Hf9Ta7C24(0001) surface [No. 148] by ML-r2SCAN meta-GGA → electron work function 5.16 eV
La2Ga15 [R-3m], (01-111) surface by ML-r2SCAN meta-GGA → electron work function 4.02 eV
La2PdSi [P21/m], (112) surface by ML-r2SCAN meta-GGA → electron work function 3.07 eV
Sc2P3N [Pmma], (012) surface by ML-r2SCAN meta-GGA → electron work function 4.43 eV